Estimates from a network trained on simulations (not first-principles results).

When Pm-3m TmIn3(111) on P-62m CaAgAs(10-10) is calculated with ML-r²SCAN+rVV10 with HSE06 band edges (remark: this method failed a lab check; 4f levels left out), the Schottky barrier to the conduction band is 0.02 eV.

We ran ML-r²SCAN+rVV10 with HSE06 band edges on I4/mcm Zr2Si(101) on P63/mmc InSe(0001) (remark: this method failed a lab check) and found that its Schottky barrier to the conduction band is 0.55 eV.

We ran ML-r²SCAN+rVV10 with HSE06 band edges on Im-3m Nb(111) on R-3m Sb2Te3(0001) (remark: this method failed a lab check) and found that its Schottky barrier to the conduction band is -0.06 eV.

We ran ML-r²SCAN+rVV10 with HSE06 band edges on Pnma MoGe2(100) on R3m InGaZnO4(11-20) (remark: this method failed a lab check) and found that its Schottky barrier to the conduction band is 0.00 eV.

We ran ML-r²SCAN+rVV10 with HSE06 band edges on Fm-3m Pd(110) on Pmn21 Cu2MgSiSe4(010) (remark: this method failed a lab check) and found that its Schottky barrier to the conduction band is 1.26 eV.

We ran ML-r²SCAN+rVV10 with HSE06 band edges on P63/mmc Zr3Al3C5(0001) on P3121 GaPO4(0001) (remark: this method failed a lab check) and found that its Schottky barrier to the conduction band is 1.66 eV.

We ran ML-r²SCAN+rVV10 with HSE06 band edges on Cmcm TiSi2(010) on P-31m CaSb2O6(10-11), lattice match 4 (remark: this method failed a lab check) and found that its Schottky barrier to the conduction band is 0.39 eV.

We ran ML-r²SCAN+rVV10 with HSE06 band edges on P4/mmm NbRu(101) on P-3m1 SnS2(0001) (remark: this method failed a lab check) and found that its Schottky barrier to the conduction band is 0.73 eV.

We ran ML-r²SCAN+rVV10 with HSE06 band edges on P-6m2 WN(10-12) on C2/c V2Se9(110) (remark: this method failed a lab check) and found that its Schottky barrier to the conduction band is 0.87 eV.

When P42/mnm MoO2(100) on P3121 AlPO4(0001) is calculated with ML-r²SCAN+rVV10 with HSE06 band edges (remark: this method failed a lab check), the Schottky barrier to the conduction band is 4.39 eV.

When P63/mmc C(0001) on Pmn21 AgCu2PS4(110), fit 4 is calculated with ML-r²SCAN+rVV10 with HSE06 band edges (remark: this method failed a lab check), the Schottky barrier to the conduction band is 1.31 eV.

When Pm-3m TiRu(110) on Pca21 CoAsS(010) is calculated with ML-r²SCAN+rVV10 with HSE06 band edges (remark: this method failed a lab check), the Schottky barrier to the conduction band is 0.67 eV.

We ran ML-r²SCAN+rVV10 with HSE06 band edges on Fm-3m Pb(100) on F-43m ScAuSn(110) (remark: this method failed a lab check) and found that its Schottky barrier to the conduction band is 0.25 eV.

When Pm-3m TmIn3(100) on F-43m YNiBi(110) is calculated with ML-r²SCAN+rVV10 with HSE06 band edges (remark: this method failed a lab check; 4f levels left out), the Schottky barrier to the conduction band is 0.15 eV.

When P63/mmc Er(10-11) on F-43m AlSb(110) is calculated with ML-r²SCAN+rVV10 with HSE06 band edges (remark: this method failed a lab check; 4f levels left out), the Schottky barrier to the conduction band is 0.82 eV.

We ran ML-r²SCAN+rVV10 with HSE06 band edges on Im-3m Mo(100) on Ima2 Ca2Al2O5(010) (remark: this method failed a lab check) and found that its Schottky barrier to the conduction band is 1.46 eV.